ML estimates for known or invented materials

## Ba2SrTeSe2S6 (space group P2_1, #4)
ML-r2SCAN+rVV10 results
vibrational contribution to the free energy at 50 K: 28 meV per atom

## LiBr (space group R-3)
ML-r²SCAN results
vibrational contribution to the free energy at 50 K: 31 meV per atom

## Hf2Ag12SnSe12 (space group I-42m, #121)
ML-r2SCAN+rVV10 results
vibrational contribution to the free energy at 50 K: 19 meV per atom

## SrY2InO (space group R3, #146)
ML-r²SCAN results
vibrational contribution to the free energy at 50 K: 29 meV per atom

## Nb7Hg5Se14I2Br14 (space group P-1, #2)
ML-r2SCAN+rVV10 results
vibrational contribution to the free energy at 50 K: 23 meV per atom

## ZnPt7 (space group P-3m1, #164)
ML-r²SCAN results
vibrational contribution to the free energy at 50 K: 22 meV per atom

## Na3TaSe3S (space group Cmm2)
ML-r2SCAN+rVV10 results
vibrational contribution to the free energy at 50 K: 27 meV per atom

## Mo2MnSi (space group R3m, #160)
ML-r²SCAN results
vibrational contribution to the free energy at 50 K: 43 meV per atom

## Sr2ZrPbO6 (space group P2_1/c, #14)
ML-r²SCAN results
vibrational contribution to the free energy at 50 K: 52 meV per atom

## RaCo2(PO4)2 (space group R-3)
ML-r2SCAN+U results
vibrational contribution to the free energy at 50 K: 82 meV per atom

## Tl6Ag2AsP3Se4 (space group I4/mmm, #139)
ML-r2SCAN+rVV10 results
vibrational contribution to the free energy at 50 K: 19 meV per atom

## HgMg2Se3 (space group R3m, #160)
ML-r2SCAN+rVV10 results
vibrational contribution to the free energy at 50 K: 28 meV per atom

## Lu2ZnTe4 (space group Fd-3m, #227)
ML-r2SCAN+rVV10 results
vibrational contribution to the free energy at 50 K: 18 meV per atom

## chromous chloride (space group C2/m, #12)
ML-r2SCAN+U+rVV10 results
vibrational contribution to the free energy at 50 K: 33 meV per atom

## Mg2HgS3 (space group Cmc2_1, #36)
ML-r2SCAN+rVV10 results
vibrational contribution to the free energy at 50 K: 39 meV per atom

## SrPtAsO6 (space group P312, #149)
ML-r²SCAN results
vibrational contribution to the free energy at 50 K: 70 meV per atom

## Cu2MnHfS4 (space group I-42m)
ML-r²SCAN results
vibrational contribution to the free energy at 50 K: 35 meV per atom

## SrCaAgTe3 (space group Pnma, #62)
ML-r2SCAN+rVV10 results
vibrational contribution to the free energy at 50 K: 17 meV per atom

## CaSiAs2 (space group I-42d, #122)
ML-r2SCAN+rVV10 results
vibrational contribution to the free energy at 50 K: 36 meV per atom

## potassium heptafluoroprotactinate(V) (space group C2/c, #15)
ML-r²SCAN results
vibrational contribution to the free energy at 50 K: 42 meV per atom

## FeAu3O6 (space group C2/m, #12)
ML-r²SCAN results
vibrational contribution to the free energy at 50 K: 66 meV per atom

## EuAl3N4 (space group Cm, #8)
ML-r²SCAN results
vibrational contribution to the free energy at 50 K: 82 meV per atom

## BeAs2FeO6 (space group R3)
ML-r2SCAN+U results
vibrational contribution to the free energy at 50 K: 75 meV per atom

## Ca2MnHfS6 (space group P4/mmm, #123)
ML-r2SCAN+U results
vibrational contribution to the free energy at 50 K: 35 meV per atom